Note: every value here is a machine-learned estimate of the named method's result; none was calculated or measured. Some random noise has been added.

When the W monovacancy with the vanadium-on-W substitution as its nearest neighbour in monolayer WS2 is treated with ML-estimated HSE06, the binding energy (separated minus paired, all defects neutral) is 0.6 eV.
For the 1NN complex of substitutional B on the W site with the Pd-on-W substitution in monolayer WS2, ML-estimated HSE06 gives the pairing energy (isolated neutral defects minus neutral pair, positive if bound) as 2.0 eV.
Question: For cuprite Cu2O containing H at an interstitial site and La at a site normally held by Cu as nearest neighbours, what is the neutral binding energy (referenced to the two isolated neutral defects, positive if pairing is favoured) in ML-estimated HSE06? Answer: 1.5 eV.
Within the ML-estimated HSE06 approximation, the binding energy (cost of moving the two defects far apart, all species neutral) for a single Sc interstitial directly beside a single Mo interstitial in zinc-blende ZnTe takes the value 0.65 eV.
Property: defect-pair binding energy; system: a complex of interstitial Cr and Cu at an interstitial site at nearest-neighbour separation in MgO (Fm-3m) (remark: all defects neutral); ML-estimated HSE06 value: 2.15 eV.
For a defect pair in rhombohedral LaAlO3 with Ga occupying one Al site next to a single Sr atom replacing Al, ML-estimated HSE06 gives the pairing energy (isolated neutral defects minus neutral pair, positive if bound) as 0.65 eV.
Q: What is the ML-estimated HSE06 binding energy (cost of moving the two defects far apart, all species neutral) for a pair of adjacent defects in monoclinic HfO2 comprising the In_Hf substitutional defect and Ca on the Hf sublattice? A: 0.2 eV.
The ML-estimated HSE06 prediction for the neutral binding energy (referenced to the two isolated neutral defects, positive if pairing is favoured) of the Li_i defect immediately neighbouring the Li interstitial in ZnS is about 0.7 eV.
Turning to N at an interstitial site directly beside the Mo_Ti substitutional defect in tetragonal SrTiO3, the ML-estimated HSE06 binding energy (neutral pair relative to its separate neutral parts, positive if bound) amounts to about 1.63 eV.
